Estimates for ideal, clean interfaces

[surrogate r²SCAN+rVV10] Pb(001)/Bi2O3(010) (remark: this method failed a lab check: a work of adhesion's change between two substrates): ideal work of separation = 0.4 J/m²
[surrogate r²SCAN+rVV10] YbIn(110)/LaMg3(111) stack: ideal work of separation = 1.8 J/m²
[surrogate r²SCAN+rVV10] Ti(0001) on CdF2(111) (fluorite structure) (remark: this method failed a lab check: a work of adhesion's change between two substrates): ideal work of separation = 3.2 J/m²
[surrogate r²SCAN+rVV10] PbTe(111)/RbHoS2(10-14) stack: ideal work of separation = 0.4 J/m²
[surrogate r²SCAN+rVV10] Ag(110)/PrH2(110) stack: ideal work of separation = 1.7 J/m²
[surrogate r²SCAN+rVV10] Cr(100)/Cu2ZnSiTe4(001) stack (remark: this method failed a lab check: work of separation): ideal work of separation = 1.8 J/m²
[surrogate r²SCAN+rVV10] Sc(0001)/Ru-terminated RuSi(111) (remark: this method has passed no lab check, and failed one on pairs that react): ideal work of separation = 4.3 J/m²
[surrogate r²SCAN+rVV10] Au(100)/CrSi2(10-10) stack (remark: this method failed a lab check: work of separation): ideal work of separation = 2.8 J/m²
[surrogate r²SCAN+rVV10] WTe2(001)/ZnSe(110) stack (remark: this method failed a lab check: work of separation): ideal work of separation = 0.2 J/m²
[surrogate r²SCAN+rVV10] Au(111)/V(111) stack: ideal work of separation = 3.6 J/m²
[surrogate r²SCAN+rVV10] P63/mmc Co(10-10) on Fd-3m SrPd2(100): ideal work of separation = 2.5 J/m²
[surrogate r²SCAN+rVV10] ZrSi2(010)/RbLuSe2(0001) stack (remark: this method failed a lab check: work of separation): ideal work of separation = 0.4 J/m²
[surrogate r²SCAN+rVV10] R32 Ni3Se2(11-20) on I4/mcm Ni2B(101): ideal work of separation = 3.6 J/m²
[surrogate r²SCAN+rVV10] rhombohedral MoS2(0001)/Li2Se(111) stack: ideal work of separation = 0.3 J/m²
[surrogate r²SCAN+rVV10] Ni3Sn4(001)/HfSe2(0001) stack (remark: this method failed a lab check: work of separation): ideal work of separation = 0.6 J/m²
[surrogate r²SCAN+rVV10] Mo2B(001)/Cr3C(011) stack: ideal work of separation = 5.5 J/m²
[surrogate r²SCAN+rVV10] InSb(100)/Ba3P14(010) stack: ideal work of separation = 0.7 J/m²
[surrogate r²SCAN+rVV10] W5Si3(101)/ScB2(0001) stack: ideal work of separation = 5.1 J/m²
[surrogate r²SCAN+rVV10] P-62m CaAgP(10-10) on I41/amd YVO4(100): ideal work of separation = 0.8 J/m²
[surrogate r²SCAN+rVV10] FeNi3(100)/Cr3C2(001) stack: ideal work of separation = 5.4 J/m²
[surrogate r²SCAN+rVV10] Sr3SnO(100)/Co2Si(100) stack: ideal work of separation = 2.6 J/m²
[surrogate r²SCAN+rVV10] PtSi(101)/BaS3(100) stack (remark: this method failed a lab check: work of separation): ideal work of separation = 1 J/m²
[surrogate r²SCAN+rVV10] Pm-3m TbHg(110) on R-3c Ni3C(11-23): ideal work of separation = 3.5 J/m²
[surrogate r²SCAN+rVV10] PtIn2(111)/Cd(10-11) stack: ideal work of separation = 1.4 J/m²
[surrogate r²SCAN+rVV10] ZrRu(100)/BiCuS2(001) stack (remark: this method failed a lab check: work of separation): ideal work of separation = 3.4 J/m²
[surrogate r²SCAN+rVV10] Cu(111)/W5Si3(101) (remark: this method has passed no lab check, and failed one on pairs that react): ideal work of separation = 3.6 J/m²
[surrogate r²SCAN+rVV10] I4/mmm Sr3Ti2O7(001) on R-3m CdCN2(01-12): ideal work of separation = 0.6 J/m²
[surrogate r²SCAN+rVV10] CaMoO4(101)/BaSe(100) stack: ideal work of separation = 0.7 J/m²
[surrogate r²SCAN+rVV10] R-3m RbDyS2(0001) on R-3m KDyS2(0001): ideal work of separation = 1.2 J/m²
[surrogate r²SCAN+rVV10] Zr(10-10)/Sr3BiN(110) stack (remark: this method failed a lab check: work of separation): ideal work of separation = 1.2 J/m²
[surrogate r²SCAN+rVV10] Pd4Se(100)/WSi2(110) stack: ideal work of separation = 3.9 J/m²
[surrogate r²SCAN+rVV10] monoclinic Ga2O3(100)/AlInAs2(001) [zincblende (100)] stack: ideal work of separation = 0.6 J/m²